Compound	Space group	Method	Distance to the next valence band [eV]
FrK4Ba2Zn2Sn2F21	#12	ML-r2SCAN meta-GGA	0.011
AuAsTe	P213	ML-r2SCAN meta-GGA	0.011